Surrogate-model predictions

estimated HSE06 gives migration of the I interstitial in fluorite-type CaF₂ in Fm3̄m (-1 charge state) a migration barrier of 1.37 eV.
estimated HSE06 predicts that migration of the As_O–V_O pair in bixbyite Sc₂O₃ in Ia3̄ (-1 charge state) has a migration barrier of 3.35 eV.
ML-estimated r²SCAN predicts that migration of the Bi interstitial in zinc-blende GaAs in F4̄3m (+3 charge state) has a migration barrier of 1.49 eV.
ML-predicted r²SCAN gives migration of the C_N–V_N pair in orthorhombic Si₂N₂O in Cmc2₁ (+2 charge state) a migration barrier of 3.99 eV.
estimated r²SCAN gives migration of the Ni interstitial in wurtzite ZnO in P6₃mc (neutral) a migration barrier of 0.74 eV.
ML-r²SCAN gives migration of the As interstitial in garnet Y₃Al₅O₁₂ in Ia3̄d (+1 charge state) a migration barrier of 0.78 eV.
ML-estimated r²SCAN predicts that migration of the Pd_N–V_N pair in rock-salt TiN in Fm3̄m has a migration barrier of 4.13 eV.
surrogate r²SCAN predicts that migration of the Al_Zr–V_Zr pair in tetragonal ZrO₂ in P4₂/nmc (-5 charge state) has a migration barrier of 2.67 eV.
surrogate r²SCAN gives migration of the P_Se–V_Se pair in zinc-blende ZnSe in F4̄3m (+1 charge state) a migration barrier of 1.7 eV.
surrogate HSE06 gives migration of the Nb interstitial in ordered zinc-blende SiGe in F4̄3m (+4 charge state) a migration barrier of 1.91 eV.
surrogate HSE06 predicts that migration of the Au_Si–V_Si pair in diamond-cubic Si in Fd3̄m (+1 charge state) has a migration barrier of 1.24 eV.
ML-estimated r²SCAN predicts that migration of the F_O–V_O pair in rutile TiO₂ in P4₂/mnm (+1 charge state) has a migration barrier of 1.99 eV.
estimated HSE06 gives migration of the Re interstitial in β-Si₃N₄ in P6₃/m (+3 charge state) a migration barrier of 0.95 eV.
estimated HSE06 gives migration of the As_O–V_O pair in α-quartz SiO₂ in P3₂21 (-1 charge state) a migration barrier of 4.83 eV.
ML-estimated HSE06 gives migration of the H interstitial in zinc-blende ZnTe in F4̄3m (-1 charge state) a migration barrier of 0.87 eV.
ML-predicted r²SCAN gives Co migration by the interstitial mechanism in GeO2 in P42/mnm (rutile, charge +1) a migration barrier of 0.61 eV.